Estimates from a network trained on simulations for known or invented materials (not simulated directly).

| Formula | Symmetry | Method | Double refraction at long wavelengths |
|---|---|---|---|
| orthorhombic Sr3Ca3In4N8 | P2221 | ML-r²SCAN shifted to the HSE06 gap | 0.055 |
| C8H16F4O2S | P-1 | ML-r²SCAN+rVV10 shifted to the HSE06 gap | 0.031 |
| Ag2Sn(SeO3)2F2 | Cmce | ML-r²SCAN shifted to the HSE06 gap | 0.078 |
| monoclinic LaZnSn2AtO6 | P21/m | ML-r²SCAN+rVV10 shifted to the HSE06 gap | 0.088 |
| orthorhombic Y6O | Cmcm | ML-r²SCAN shifted to the HSE06 gap | 0.179 |
| tetragonal SrBaZnN2 | I4mm | ML-r²SCAN shifted to the HSE06 gap | 0.48 |
| hexagonal CsNpO2(CO3) | P63/mmc | ML-r²SCAN shifted to the HSE06 gap | 0.140 |
| SrGd2PtO5 | P4/mbm | ML-r²SCAN shifted to the HSE06 gap | 0.056 |
| monoclinic RbBiIF3 | C2/m | ML-r²SCAN shifted to the HSE06 gap + spin-orbit coupling | 0.152 |
| KLiLa2S4 | Cmcm | ML-r²SCAN+rVV10 shifted to the HSE06 gap | 0.054 |
| rhombohedral TiAg8Pd7F40 | R32 | ML-r²SCAN shifted to the HSE06 gap | 0.144 |
| triclinic C15H16ClSrN3O2 | P-1 | ML-r²SCAN+rVV10 shifted to the HSE06 gap | 0.29 |
| MnAu2F8 | P21/c | ML-r²SCAN+U shifted to the HSE06 gap | 0.29 |
| La2In2O7 | P-1 | ML-r²SCAN+U shifted to the HSE06 gap | 0.086 |
| triclinic NaIn6SnAsO14 | P-1 | ML-r²SCAN shifted to the HSE06 gap | 0.034 |
| rhombohedral rubidium dysprosium double sulfate | R-3 | ML-r²SCAN shifted to the HSE06 gap + spin-orbit coupling | 0.0179 |
| HgZnCl | C2/m | ML-r²SCAN+rVV10 shifted to the HSE06 gap | 0.75 |
| tetragonal VSb2O4 | P42/mbc | ML-r²SCAN+U shifted to the HSE06 gap | 0.115 |
| monoclinic NiH6Cl2 | C2/m | ML-r²SCAN+rVV10 shifted to the HSE06 gap | 0.144 |
| rhombohedral TlSrTeBr | R3m | ML-r²SCAN shifted to the HSE06 gap + spin-orbit coupling | 0.033 |
| rhombohedral Sr3Ta8CdO24 | R3 | ML-r²SCAN shifted to the HSE06 gap | 0.032 |
| orthorhombic Mg8HgTeSe5O3 | Pccn | ML-r²SCAN+rVV10 shifted to the HSE06 gap | 0.138 |
| trigonal Rb3SrCd2F9 | P-3m1 | ML-r²SCAN shifted to the HSE06 gap | 0.0012 |
| tetragonal Ac3Mg6Ta3Si6N20 | I4/m | ML-r²SCAN shifted to the HSE06 gap | 0.050 |
| orthorhombic SrAl2Te2S2 | C2221 | ML-r²SCAN+rVV10 shifted to the HSE06 gap | 0.168 |
| MgSnI4 | C2/m | ML-r²SCAN+rVV10 shifted to the HSE06 gap | 0.111 |
| orthorhombic NaSb3O4Br2 | Amm2 | ML-r²SCAN shifted to the HSE06 gap | 0.184 |
| CsLi2AsS4 | P-1 | ML-r²SCAN shifted to the HSE06 gap | 0.036 |
| monoclinic Na2Ca3Ge3O10 | C2/c | ML-r²SCAN shifted to the HSE06 gap | 0.0203 |
| orthorhombic CsLiBrCl | Cmcm | ML-r²SCAN+rVV10 shifted to the HSE06 gap | 0.0123 |
| SrLuCoRuO6 | Pc | ML-r²SCAN+U shifted to the HSE06 gap | 0.045 |
| tetragonal BaGdCuO2(BO3) | P4bm | ML-r²SCAN shifted to the HSE06 gap | 0.222 |